Machine-learning estimates, not calculations

Q: What does ML-estimated r2SCAN+rVV10 give for tetragonal Cu2CdSiTe4(001) on top of tetragonal SrHBr(001)?
A: The work of separation is 0.31 J m⁻².

Task: estimate the ML-estimated r2SCAN+rVV10 result for trigonal ZrS2(0001) on top of monoclinic Te2O5(10-1).
Answer: work of separation 0.24 J m⁻²